A fitted model's guesses (not simulated directly)

Crystal & Symmetry & Case & Functional & Result \\
\hline
Pt2Al4Ge5O18 & Cccm & at 300 K & ML-r²SCAN+U & isotopically pure κph 7.0 W/mK \\
CdSe2O5 & P2_1/c & - & ML-DFT (r2SCAN) & isotopically pure average lattice thermal conductivity at room temperature (r2SCAN, BTE) 1.22 W/mK \\